Estimates, from a fitted model

Columns: ML-estimated fundamental band gap [eV]; ML-estimated Debye temperature [kelvins]
GaLaSe<sub>3</sub> (gallium lanthanum selenide) | 1.71, 230
Na<sub>2</sub>Cd<sub>3</sub>(SeO<sub>3</sub>)<sub>4</sub> | 4.75, 280
Eu0.52Sn0.48Se0.4Te0.6 | 0.76, 190
Co<sub>0.94</sub>Fe<sub>0.06</sub>F<sub>3</sub> (cobalt iron fluoride) | 2.67, 350
Zn<sub>2</sub>N<sub>3</sub>Br | 3.44, 290
Cs<sub>2</sub>KTbO<sub>0.24</sub>Cl<sub>5.76</sub> | 6.23, 170
Be<sub>2</sub>CdGa<sub>4</sub>Se<sub>9</sub> (beryllium cadmium gallium selenide) | 2.74, 270
Pb0.77Sr0.23S | 1.25, 210